Surrogate-model predictions

{"formula": "Pt₂Si(112)/Bi₂O₂Te(103) interface", "xc": "ML-r²SCAN+rVV10", "remark": "this method failed a lab check: work of separation", "work per unit area to separate the interface into two free surfaces [J m-2]": 1.3}
{"formula": "NbAs(101)/RbYS₂(0001) interface", "xc": "ML-r²SCAN+rVV10", "remark": "this method failed a lab check: work of separation", "work per unit area to separate the interface into two free surfaces [J m-2]": 0.26}